Properties predicted by machine learning for real and hypothetical materials (not simulated directly).

Within ML-r2SCAN, quasi-harmonic to first order, BeCr3RuW5 (Cmm2, #35) is found to have a direction-averaged linear expansion coefficient αL(300 K) computed with the r2SCAN functional of 5.6 10⁻⁶/K.
τ-Al3Co20B6 was studied in ML-r2SCAN, quasi-harmonic to first order, where its direction-averaged linear expansion coefficient αL(300 K) computed with the r2SCAN functional equals 11.5 10⁻⁶/K.
Within ML-r²SCAN, Cd3CoNi2Ge3 (I4/mmm, #139) is found to have an orientation-averaged linear expansion coefficient α(300 K) of 16.9 10⁻⁶/K.
Within ML-r²SCAN, Al4Zn2Sn2S5O5 (P21, #4) is found to have an orientation-averaged linear expansion coefficient α(300 K) of 5.7 10⁻⁶/K.
Sr3Zn2SnHgS7 (P-1, #2) was studied in ML-r²SCAN, where its orientation-averaged linear expansion coefficient α(300 K) equals 15.9 10⁻⁶/K.
TcGe (P213, #198) was studied in ML-r²SCAN, where its orientation-averaged linear expansion coefficient α(300 K) equals 8.7 10⁻⁶/K.
SrCu2O3 (Immm, #71) was studied in ML-r2SCAN, quasi-harmonic to first order, where its direction-averaged linear expansion coefficient αL(300 K) computed with the r2SCAN functional equals 12.1 10⁻⁶/K.
Ti3MnRu2O (Fd-3m) was studied in ML-r2SCAN, quasi-harmonic to first order, where its direction-averaged linear expansion coefficient αL(300 K) computed with the r2SCAN functional equals 8.1 10⁻⁶/K.